Machine-learning estimates, not calculations

HfZrO4 (space group Pc), nearest-neighbor pair of a Hf atom occupying a Zr site and a Ca_Hf substitution, an ordered alloy; estimated HSE06; binding energy with pair and constituents neutral: 0.13 eV
α-Al2O3, P_O-Si_Al complex; estimated HSE06; binding energy (attraction positive) for P_O(+5) + Si_Al(+1) → P_O–Si_Al(+6): -1.24 eV